Surrogate-model predictions

At the ML-r²SCAN+rVV10 level, WSi2 (110) on a Hf5Al3N (10-11) substrate shows an ideal work of separation of 3.3 J/m². At the ML-r²SCAN+rVV10 level, I4/mmm TiAl3(101) on P-3m1 Ag2F(10-10) shows an ideal work of separation of 3 J/m². At the ML-r²SCAN+rVV10 level, B13C2 (0001) on a K3P (10-10) substrate (remark: this method failed a lab check: work of separation) shows an ideal work of separation of 1.1 J/m². According to ML-r²SCAN+rVV10, P63/mmc Ta2AlC(0001) on I4/mmm La2BiO2(101) has an ideal work of separation of 2.3 J/m². According to ML-r²SCAN+rVV10, Sn (110) on a TaRuSb (110) substrate (remark: this method failed a lab check: work of separation) has an ideal work of separation of 2.3 J/m². According to ML-r²SCAN+rVV10, F-43m AlAs(110) on I4/m Ba2CaWO6(110) has an ideal work of separation of 1.2 J/m². According to ML-r²SCAN+rVV10, Tc (10-11) on a cubic ZrO2 (110) substrate (remark: this method failed a lab check: work of separation) has an ideal work of separation of 1.9 J/m². According to ML-r²SCAN+rVV10, RbDyO2 (10-14) on a Ba2ZnSb2 (110) substrate has an ideal work of separation of 0.6 J/m². According to ML-r²SCAN+rVV10, CsAu (110) on a BeS (110) substrate has an ideal work of separation of 0.5 J/m². According to ML-r²SCAN+rVV10, Ag2F (01-11) on a FeSi (110) substrate (remark: this method failed a lab check: work of separation) has an ideal work of separation of 1.9 J/m². At the ML-r²SCAN+rVV10 level, AuSn (10-10) on a MoN (10-10) substrate shows an ideal work of separation of 1.6 J/m². According to ML-r²SCAN+rVV10, PrCd (100) on a LuIr2 (111) substrate has an ideal work of separation of 3.8 J/m². According to ML-r²SCAN+rVV10, Cs (110) on a ZrSiSe (001) substrate has an ideal work of separation of 0.8 J/m². At the ML-r²SCAN+rVV10 level, Pnma PdGe(101) on P6/mmm ZrB2(11-20) shows an ideal work of separation of 3.1 J/m². At the ML-r²SCAN+rVV10 level, W (110)/corundum-structured In2O3 (11−20) (remark: this method failed a lab check: a work of adhesion's change between two substrates) shows an ideal work of separation of 3.2 J/m². According to ML-r²SCAN+rVV10, Au (001)/YF3 (001) (remark: this method failed a lab check: a work of adhesion's change between two substrates) has an ideal work of separation of 0.6 J/m². At the ML-r²SCAN+rVV10 level, Pm-3m LaZn(110) on P6/mmm ThNi2(10-10) shows an ideal work of separation of 3.2 J/m². According to ML-r²SCAN+rVV10, MgAu (111) on a CaF2 (111) substrate (remark: this method failed a lab check: work of separation) has an ideal work of separation of 0.6 J/m². At the ML-r²SCAN+rVV10 level, CoSi (100) on a Ta2GaC (0001) substrate shows an ideal work of separation of 4.7 J/m². According to ML-r²SCAN+rVV10, CuS2 (110) on a W2C (010) substrate has an ideal work of separation of 3.4 J/m². At the ML-r²SCAN+rVV10 level, Fm-3m RbBr(110) on P-3m1 Hf2N2S(01-11) shows an ideal work of separation of 0.3 J/m². According to ML-r²SCAN+rVV10, P63/mcm Zr5Al3C(0001) on P-3m1 SrMg2Sb2(0001) (remark: this method failed a lab check: work of separation) has an ideal work of separation of 2.6 J/m². At the ML-r²SCAN+rVV10 level, Ta4AlC3 (0001) on a NbGa3 (001) substrate shows an ideal work of separation of 4.5 J/m². At the ML-r²SCAN+rVV10 level, Ti2GaC (0001) on a Zr2Ni (211) substrate shows an ideal work of separation of 3.9 J/m². According to ML-r²SCAN+rVV10, PrB6 (111) on a BaAg5 (0001) substrate has an ideal work of separation of 1.6 J/m². According to ML-r²SCAN+rVV10, I4/mmm MoSi2(001) on Fm-3m CaS(100) (remark: this method failed a lab check: work of separation) has an ideal work of separation of 0.7 J/m². At the ML-r²SCAN+rVV10 level, Cu3Au (111)/ZrSiO4 (101) (remark: this method failed a lab check: a work of adhesion's change between two substrates) shows an ideal work of separation of 1 J/m². At the ML-r²SCAN+rVV10 level, ZrTe5 (021) on a Mo (110) substrate shows an ideal work of separation of 2.3 J/m². According to ML-r²SCAN+rVV10, Al (100) on a PdTe (10-11) substrate has an ideal work of separation of 2 J/m². At the ML-r²SCAN+rVV10 level, Ce (111)/Sr-terminated SrZrO3 (010) (remark: this method failed a lab check: a work of adhesion's change between two substrates) shows an ideal work of separation of 1.3 J/m². According to ML-r²SCAN+rVV10, V3Ge (110) on a Ca3AsN (100) substrate (remark: this method failed a lab check: work of separation) has an ideal work of separation of 2.6 J/m². At the ML-r²SCAN+rVV10 level, AgAlS2 (103) on a SiSe2 (100) substrate shows an ideal work of separation of 0.3 J/m².